Estimated by a model fitted to DFT

According to ML-r2SCAN+rVV10, an Y2C3(110)/SiGe(110) stack (remark: this method failed a lab check: work of separation) has a work of separation of 2.5 J/m^2.
At the ML-r2SCAN+rVV10 level, a tetragonal MoO2(100)/ZrTe2(0001) stack shows a work of separation of 0.2 J/m^2.
At the ML-r2SCAN+rVV10 level, a ZrB2(0001)/Sr2TiO4(001) stack (remark: this method failed a lab check: work of separation) shows a work of separation of 1.1 J/m^2.
At the ML-r2SCAN+rVV10 level, a VIr3(100)/Ru2Si(001) stack shows a work of separation of 5.4 J/m^2.